Machine-learning estimates, not calculations

Task: estimate the ML-estimated HSE06 result for a Cl interstitial paired with a Cr atom at an interstitial site in hexagonal La2O3 (P-3m1).
Answer: binding energy with pair and constituents neutral 1.7 eV

Task: estimate the ML-estimated HSE06 result for F at a site normally held by N and a single F atom replacing N on neighbouring sites in h-BN.
Answer: binding energy of the pair in charge state +1 1.36 eV

Q: What does ML-estimated HSE06 give for a nearest-neighbor pair of an extra, interstitial O atom and substitutional Ca on the In sublattice in zinc-blende InP?
A: The complex binding energy, Ca_In(-1) + O_i(0) → Ca_In–O_i(-1) is 0.28 eV.

Q: What does surrogate HSE06 give for a complex of As substituting for O and Ba replacing an Y atom in C-type Y2O3?
A: The binding energy (positive if they attract) (As_O(+5) + Ba_Y(0) → As_O–Ba_Y(+5)) is 1.77 eV.

Q: What does ML-estimated HSE06 give for the complex formed by a hafnium dopant on a silicon site and vanadium at an interstitial site in sinoite (disilicon dinitride oxide)?
A: The binding energy (positive if bound) for Fermi level at the valence band maximum is 0.38 eV.

Q: What does estimated HSE06 give for interstitial Fe next to interstitial Li in diamond cubic Si (Fd-3m)?
A: The pair binding energy for a Fermi level at mid-gap is 0.01 eV.

Task: estimate the estimated HSE06 result for a nearest-neighbor pair of Sb substituting for Si and Fe replacing a Si atom in zircon (ZrSiO4).
Answer: binding energy (attraction positive) for Fe_Si(-1) + Sb_Si(+1) → Fe_Si–Sb_Si(0) 0.36 eV

Task: estimate the surrogate HSE06 result for the 1NN complex of the V_O defect with a vacancy on the O sublattice in monoclinic ZrO2.
Answer: reaction energy gain for v_O(+1) + v_O(+1) → v_O–v_O(+2) -0.07 eV